{"compound": "orthorhombic LiAlAs2", "space_group": "Pca21", "system": "aluminum vacancy", "method": "ML-DFT-HSE06", "remark": "further charges may be stable", "transition level above valence band (+1/0) [eV]": 0.45}
{"compound": "α-Cu(IO3)2", "method": "ML-DFT-r2SCAN", "electronic permittivity": 4.37}
{"compound": "InGaAs (31.25% In)/InAlP (25% In) heterostructure, (001) orientation, at the in-plane lattice constant of InP", "method": "ML-HSE06+SOC", "remark": "this method failed a lab check", "electron barrier from the first layer into the second [eV]": 0.44}
{"compound": "glassy silicon scandium magnesium aluminum oxynitride (Sc/(Si+Sc+Mg+Al) = 0.21, Mg/(Si+Sc+Mg+Al) = 0.1, Al/(Si+Sc+Mg+Al) = 0.07, N/(N+O) = 0.23)", "method": "ML-DFT-HSE06", "remark": "a learned potential made the glass", "predicted gap with tail states [eV]": 4.45}
{"compound": "orthorhombic Pt3Ge2 (021)", "space_group": "Cmcm", "method": "ML-DFT-r2SCAN", "work function [eV]": 4.91}
{"compound": "La2Pd2In3", "space_group": "C2/m", "method": "ML-DFT-r2SCAN", "formation energy [eV/atom]": -0.76}
{"compound": "monoclinic CuVO3", "space_group": "C2/m", "method": "ML-DFT-r2SCAN", "electronic permittivity": 9.0}
{"compound": "Sr in hcp Co at 600 K", "method": "ML-DFT-r2SCAN", "free energy of segregation to grain boundaries [eV]": -1.86}
{"compound": "amorphous Si78Sr12Ti10 oxide", "method": "ML-DFT-r2SCAN", "remark": "a learned potential made the glass", "formation energy [eV/atom]": -3.00}
{"compound": "orthorhombic InGaSeS", "space_group": "I212121", "system": "indium vacancy, in the growth that favours it most", "method": "ML-r2SCAN with HSE06 band edges", "remark": "further charges may be stable", "formation energy with Fermi level in mid gap [eV]": 0.72}
{"compound": "GaAsSb (56.25% Sb)/ZnMgS (25% Zn) heterostructure, (110) orientation, at the in-plane lattice constant of GaAs", "method": "ML-HSE06+SOC", "remark": "this method failed a lab check", "hole barrier from the first layer into the second [eV]": 2.54}
{"compound": "orthorhombic Ge3Se4", "space_group": "P212121", "method": "ML-DFT-HSE06", "predicted band gap [eV]": 1.37}
{"compound": "orthorhombic Ag2Ni3(SeS3)4 (010)", "space_group": "Cmc21", "system": "from the bulk band edges", "method": "ML-DFT-r2SCAN", "ionization potential [eV]": 5.30}
{"compound": "tetragonal Na5PaBeSnS8", "space_group": "I-4", "method": "ML-r2SCAN and r2SCAN+rVV10", "electronic permittivity": 4.51}
{"compound": "glassy Si0.53Zn0.2Ge0.18Ga0.09O1.76", "method": "ML-r2SCAN+rVV10", "remark": "a learned potential made the glass", "formation energy [eV/atom]": -2.42}
{"compound": "orthorhombic LaMg4Cu", "space_group": "Pmma", "method": "ML-DFT-r2SCAN", "predicted band gap [eV]": 0.00}